These calculated values have been blurred a little, so none is exact

HfZrO4 (Pc), nearest-neighbour pair of a single W atom replacing Hf and a single H interstitial, an ordered alloy
functional: approximate HSE06
remark: some electrons of W_Hf–H_i(-3) may be the host's own; some electrons of W_Hf–H_i(-5) may be the host's own; W_Hf–H_i(-5) may not be converged; the host may rearrange around W_Hf–H_i(-5)
ε(-3/-5) − E_V: 5.92 eV

m-HfO2, S_O-Cu_i complex
functional: approximate HSE06
remark: S_O–Cu_i(+7) may not be converged; S_O–Cu_i(+6) may not be converged; the host may rearrange around S_O–Cu_i(+7); a level of S_O–Cu_i may be missing
transition level above valence band (+7/+6): 0.84 eV

θ-Al2O3, Mg_Al-V_O complex
functional: approximate HSE06
transition level above valence band (+1/-1): 3.52 eV

monoclinic ZrO2, substitutional Sr on the Zr site as a nearest neighbour of the Ca_Zr substitutional defect
functional: approximate HSE06
remark: the host may rearrange around Ca_Zr–Sr_Zr(0); the host may rearrange around Ca_Zr–Sr_Zr(-2)
position of the 0/-2 level above the VBM: 1.3 eV

β-Si3N4, 1NN complex of substitutional Hf on the Si site with Si on the N sublattice
functional: approximate HSE06
transition level above valence band (+1/0): 3.1 eV